Surrogate-model predictions

{"compound": "low quartz (silica)", "system": "complex formed by a beryllium interstitial defect and a carbon interstitial defect", "method": "estimated DFT-HSE06", "pairing energy for (Beᵢ–Cᵢ)⁺² formed from Beᵢ⁺² + Cᵢ⁰ (positive if bound) [eV]": 1.02}
{"compound": "cassiterite (tin dioxide)", "system": "complex formed by a substitutional calcium impurity at the tin site and a substitutional niobium impurity at the tin site", "method": "ML-predicted DFT-HSE06", "pairing energy for (Ca_Sn–Nb_Sn)⁺¹ formed from Ca_Sn⁰ + Nb_Sn⁺¹ (positive if bound) [eV]": 0.64}
{"compound": "diamond cubic silicon", "space_group": "Fd3̄m", "system": "complex formed by a fluorine interstitial defect and a nitrogen interstitial defect", "method": "ML-estimated DFT-HSE06", "pairing energy for Fermi level at the conduction band minimum (positive if bound) [eV]": 1.47}
{"compound": "zincite (zinc oxide)", "system": "complex formed by a substitutional calcium impurity at the zinc site and a zinc-on-oxygen antisite", "method": "ML-DFT-HSE06", "pairing energy for (Ca_Zn–Zn_O)⁺² formed from Ca_Zn⁰ + Zn_O⁺² (positive if bound) [eV]": 0.25}